Predictions of a model fitted to DFT for possibly hypothetical materials (not first-principles results).

When hydrogen in an interstitial position in monoclinic V2Sr2O7 (space group C2/m) is calculated with ML-r2SCAN with HSE06 band edges (remark: further charges may be stable), the (0/−) charge transition level above the VBM is 4.5 eV.
When a native germanium interstitial in rhombohedral CH3NH3TlGe2Br6 (space group R3) is calculated with ML-DD-RSH-CAM (remark: further charges may be stable), the (0/−) charge transition level above the VBM is 2.4 eV.
When carbon on the oxygen site in trigonal Pt2Ba5O9 (space group P321) is calculated with ML-HSE06 hybrid DFT (remark: further charges may be stable), the (0/−) charge transition level above the VBM is 1.8 eV.
When a native nitrogen interstitial in orthorhombic Ge2CN4 (space group Aea2) is calculated with ML-r2SCAN with HSE06 band edges (remark: further charges may be stable), the (0/−) charge transition level above the VBM is 2.4 eV.
When a vacant oxygen site in cubic MoScBaNaO6 (space group F-43m) is calculated with ML-r2SCAN with HSE06 band edges (remark: further charges may be stable), the (0/−) charge transition level above the VBM is 3.1 eV.
We ran ML-HSE06 hybrid DFT on interstitial H in SnP2 (space group Pc) (remark: further charges may be stable) and found that its (0/−) charge transition level above the VBM is 0.6 eV.
When niobium on the tungsten site in triclinic W2CuBiO8 (space group P-1) is calculated with ML-r2SCAN with HSE06 band edges (remark: further charges may be stable), the (0/−) charge transition level above the VBM is 0.6 eV.
We ran ML-r2SCAN with HSE06 band edges on C on O's site in Sr2CaWO6 (space group P21/c) (remark: further charges may be stable) and found that its (0/−) charge transition level above the VBM is 3.2 eV.